Approximate values: calculated results with some random noise added.

At the approximate HSE06 hybrid DFT level, the migration barrier (within the (0 0 1) plane) for diffusion of interstitial palladium in 4H-SiC (neutral charge state) is 0.5 eV.
System: diffusion of interstitial lanthanum in monoclinic HfO2 (3+ charge state) (remark: In r2SCAN a form with the displaced host atom further from the guest, or the host further rearranged, lies up to 0.1 eV below the lowest compact form); functional: approximate r2SCAN meta-GGA; migration barrier (along [1 1 0]): about 1.76 eV.
The approximate HSE06 hybrid DFT data give the migration barrier (along [1 2 -1]) for Zn migration by the vacancy mechanism in Al2O3 (R-3c, corundum, on Al's site, paired with a vacancy of Al, charge -4) (remark: The guest and the vacancy have formal charges of one sign, so they may repel, and be kept together only by the definition) as 2.68 eV.
The approximate HSE06 hybrid DFT result for the migration barrier (in all three dimensions) of vacancy-mediated germanium diffusion on the gallium sublattice in zinc blende GaAs (2- charge state) is about 2.29 eV.
This section concerns diffusion of interstitial zinc in wurtzite BeO (2+ charge state), whose migration barrier (within the (0 0 1) plane) in approximate HSE06 hybrid DFT is 1.29 eV.
The approximate HSE06 hybrid DFT migration barrier (along [1 0 1]) for diffusion of interstitial ruthenium in monoclinic ZrO2 (4+ charge state, unpaired electrons: 2) is 2.60 eV.
The approximate r2SCAN meta-GGA functional places the migration barrier (along [0 0 1]) for diffusion of interstitial tin in polar orthorhombic HfO2 (4+ charge state) (remark: r2SCAN's barrier changed by +0.41 eV from the smaller supercell to the larger, so it may not be converged in the cell's size) at about 2.5 eV.
This section concerns vacancy-mediated selenium diffusion on the silicon sublattice in 4H-SiC (2- charge state), whose migration barrier (within the (0 0 1) plane) in approximate HSE06 hybrid DFT is about 4.98 eV.
Note that the approximate HSE06 hybrid DFT migration barrier (in all three dimensions) for N migration by the vacancy mechanism in Sc2O3 (Ia-3, bixbyite, on O's site, paired with a vacancy of O, charge +1) is 1.26 eV.
Going by approximate HSE06 hybrid DFT, the migration barrier (in all three dimensions) for vacancy-mediated indium diffusion on the silicon sublattice in diamond-cubic Si (neutral charge state, unpaired electrons: 1) should be about 2.18 eV.
For diffusion of interstitial arsenic in zinc blende ZnS (1+ charge state), we find the approximate r2SCAN meta-GGA migration barrier (in all three dimensions) to be about 0.3 eV.
The predicted migration barrier (in all three dimensions) for vacancy-mediated antimony diffusion on the germanium sublattice in diamond-cubic Ge (2- charge state, unpaired electrons: 1) (remark: At the lowest form or the saddle a carrier is only weakly bound, and spreads over much of the supercell; The program warned of excitonic_instability at the lowest form or on the highest hop, so an electronic state may not be the lowest), using approximate HSE06 hybrid DFT, is 0.96 eV.
In the approximate HSE06 hybrid DFT description of vacancy-mediated scandium diffusion on the beryllium sublattice in wurtzite BeO (1- charge state), the migration barrier (within the (0 0 1) plane) is 2.63 eV.
Turning to diffusion of interstitial arsenic in hexagonal BN (1+ charge state, unpaired electrons: 2), the approximate r2SCAN meta-GGA migration barrier (within the (0 0 1) plane) amounts to about 0.2 eV.
The migration barrier (in all three dimensions) obtained with approximate r2SCAN meta-GGA for Sb migration by the vacancy mechanism in Si (Fd-3m, diamond-cubic, on Si's site, paired with a vacancy of Si, charge -1) is about 1.2 eV.
